Predictions of a model fitted to DFT for real and hypothetical materials:

monoclinic AuNi3B16 (P2/m) / ML-r2SCAN / shear modulus of elasticity 139 GPa
monoclinic Sc6Ge2P3Se (C2/m) / ML-r2SCAN / shear modulus of elasticity 52 GPa
triclinic Zn3Sb4O13 (P-1) / ML-r2SCAN / shear modulus of elasticity 73 GPa
monoclinic Co5Ca6O15 (C2) / ML-r2SCAN+U / shear modulus of elasticity 61 GPa